A fitted model's guesses for materials that may not exist.

Zr₀.₈₉Nb₀.₁₁OxNy glass (N/(N+O) = 0.18) was studied in ML-r2SCAN+rVV10 (remark: a learned potential made the glass), where its energy of formation equals -3.19 eV atom⁻¹. Within ML-DFT (r2SCAN), Fe₆₆P₂₇Ta₇ glass (remark: a learned potential made the glass) is found to have an energy of formation of -0.19 eV atom⁻¹. Within ML-r2SCAN+rVV10, Al₀.₅₁Si₀.₂₉Hf₀.₂OxNy glass (N/(N+O) = 0.5) (remark: a learned potential made the glass) is found to have an energy of formation of -2.24 eV atom⁻¹. amorphous Sb31Te50Se19 was studied in ML-r2SCAN+rVV10 (remark: a learned potential made the glass), where its energy of formation equals -0.03 eV atom⁻¹. Within ML-r2SCAN+rVV10, amorphous C51Si22N27 at 2.732 g/cm³ (remark: a learned potential made the glass) is found to have an energy of formation of -0.12 eV atom⁻¹. amorphous Si75H25 at 2.134 g/cm³ was studied in ML-r2SCAN+rVV10 (remark: a learned potential made the glass), where its energy of formation equals 0.23 eV atom⁻¹. Within ML-r2SCAN+rVV10, C₁₃Cu₁₂H₄₇Si₂₈ glass (density 2.510 g/cm³) (remark: a learned potential made the glass) is found to have an energy of formation of 0.17 eV atom⁻¹. Within ML-DFT (r2SCAN), amorphous Fe34B45Co21 (remark: a learned potential made the glass) is found to have an energy of formation of -0.03 eV atom⁻¹. Ba₃₀Ge₁₁S₅₉ glass was studied in ML-r2SCAN+rVV10 (remark: a learned potential made the glass), where its energy of formation equals -1.40 eV atom⁻¹. C₅₈I₄₂ glass (density 2.279 g/cm³) was studied in ML-r2SCAN+rVV10 (remark: a learned potential made the glass), where its energy of formation equals 0.26 eV atom⁻¹. amorphous Al59As41 oxide was studied in ML-r2SCAN+rVV10 (remark: a learned potential made the glass), where its energy of formation equals -2.49 eV atom⁻¹. amorphous N oxynitride with 20% N was studied in ML-r2SCAN+rVV10 (remark: a learned potential made the glass), where its energy of formation equals -0.92 eV atom⁻¹.